Surrogate-model predictions

At the estimated hybrid DFT (HSE06) level, Ca on Ga's site next to interstitial Ni in wurtzite GaN in P63mc shows an Eb (neutral defects, isolated defects minus complex) of 2.29 eV.